Predictions of a model fitted to DFT for real and hypothetical materials

| crystal | symmetry | case | functional | result |
|---|---|---|---|---|
| Ge6CuSn(111) surface | Fm-3m | - | ML-RPBE | O adsorption energy (RPBE) 0.4 eV |
| Pd12PtPb3S28(110) surface | Fm-3m | - | an ML model of the study of adsorption in HSE06+D4 (starting from r²SCAN's structures) | hydrogen adsorption energy E_ads at the HSE06-D4 level -0.7 eV |
| Ba3CaMn2O8(001) surface | P4mm | - | ML-RPBE | O adsorption energy (RPBE) 2.6 eV |
| magnesium metasilicate(10-14) surface | R-3 | - | ML-RPBE | H adsorption energy (RPBE) 1.4 eV |
| Rh2In3(114) surface | I4/mmm | - | ML-RPBE | RPBE-calculated adsorption energy E_ads for NH2 0.4 eV |
| SrY9Ag3Sn6Se25(10-10) surface | P63 | - | an ML model of the study of adsorption in HSE06 (starting from r²SCAN's structures) | HSE06-calculated oxygen adsorption energy ΔE_O 0.4 eV |
| Ti4Ru7Ge6(110) surface | Im-3m | - | ML-RPBE | H adsorption energy (RPBE) -0.7 eV |
| La2Hf3Ge4(211) surface | P4/mbm | - | ML-RPBE | H adsorption energy (RPBE) -1.0 eV |
| Ti4Ge3Rh(112) surface | Cmmm | - | ML-RPBE | H adsorption energy (RPBE) -0.7 eV |
| Sr2Rh4P3(100) surface | Cmce | - | an ML model of the study of adsorption in HSE06 (starting from r²SCAN's structures) | HSE06-calculated hydrogen adsorption energy ΔE_H -0.7 eV |
| Se2Ag3(0001) surface | R-3m | - | ML-r2SCAN | r2SCAN-calculated oxygen adsorption energy ΔE_O 2.5 eV |
| Fe3Co3Sb2(010) surface | Pmn21 | - | ML-RPBE | H adsorption energy (RPBE) -0.3 eV |
| ThCr2B6(011) surface | Immm | - | ML-r2SCAN | E_ads of NH3 (r2SCAN) -1.3 eV |
| Fe2Ge(01-13) surface | P-3m1 | - | ML-RPBE | RPBE-calculated adsorption energy E_ads for OH -0.2 eV |
| Sc5CN4(10-110) surface | R-3m | - | ML-RPBE | S adsorption energy (RPBE) -1.9 eV |
| Sc4NbN5(11-3) surface | C2/m | - | an ML model of the study of adsorption in HSE06+D4 (starting from r²SCAN's structures) | oxygen adsorption energy E_ads at the HSE06-D4 level -0.6 eV |
| Mo3F(211) surface | Pm-3n | - | ML-RPBE | RPBE-calculated adsorption energy E_ads for OH -1.0 eV |
| Cs2AuH2(110) surface | Cmce | - | ML-r2SCAN | E_ads of CO (r2SCAN) -0.5 eV |
| Y3NiAlO7(10-10) surface | P63 | - | ML-RPBE | O adsorption energy (RPBE) 1.6 eV |
| Y2HfO5(110) surface | Cmcm | - | an ML model of the study of adsorption in HSE06+D4 (starting from r²SCAN's structures) | fluorine adsorption energy E_ads at the HSE06-D4 level 1.1 eV |
| W2RuB2(112) surface | Immm | - | ML-RPBE | N adsorption energy (RPBE) -1.2 eV |
| CaMg2Ga6(0001) surface | P6/mmm | - | ML-r2SCAN | r2SCAN-calculated chlorine adsorption energy ΔE_Cl -2.1 eV |
| Si3Ir2Ga4Al | C2/m | (001) surface | ML-RPBE | H adsorption energy (RPBE) -0.2 eV |
| Si4As3 | R-3m | (0001) surface | an ML model of the study of adsorption in HSE06+D4 (starting from r²SCAN+rVV10's structures) | oxygen adsorption energy E_ads at the HSE06-D4 level 1.2 eV |